README: all listed values are machine-learned estimates of what the stated method would give and should not be cited as calculations or measurements. Some random noise has been added.

We consider the Pd(111)-on-Si3N4(10-10) (β-silicon nitride structure) interface carrying C at 7.9 atoms per nm² (remark: not checked against measurements), for which the ML-r2SCAN relaxed work of separation (cost per unit area of detaching the film, with the impurity on the more favourable face) is about 1.95 J m-2.
For the In-on-Si substitution at the boundary between Si(100) and a film of Al0.6Nd0.4O1.5 (remark: an idealized interface; a learned potential made the glass), ML-r2SCAN gives the segregation energy (minimum dopant energy over interface sites minus its energy within the semiconductor) as 0.0 eV.
In the ML-HSE06 description of the In-Ag pair (In_Si–Ag_Si) in Si, the pair binding energy (neutral defects, energy cost of separating the pair) is about 0.7 eV.
The ML-r2SCAN functional places the separation energy per unit area (after relaxation, impurity kept on the side that minimizes the energy) for Ga(010) on NaF(001) (rock salt type) with a sheet density of 7.7e14 O atoms per cm² trapped beneath the film (remark: not checked against measurements) at 0.7 J m-2.
Q: What is the ML-HSE06 binding energy of the complex (neutral pair from neutral constituents, positive if bound) for a substitutional chlorine impurity at the phosphorus site adjacent to a substitutional arsenic impurity at the phosphorus site in zincblende gallium monophosphide (F$\bar{4}$3m, No. 216)? A: 0.54 eV.
Within the ML-HSE06 approximation, the binding energy of the complex (isolated defects minus complex) for neutral defects for the Ni interstitial complexed with a Si-on-Ce substitution (Niᵢ–Si_Ce) in ceria (CeO₂) takes the value about 2.7 eV.
In ML-r2SCAN, the energy of segregation (dopant at the optimal interface site minus dopant in the semiconductor) associated with N at an interstitial site at an interface site in the TiCu/Si(100) stack (remark: an idealized interface) is -1.9 eV.
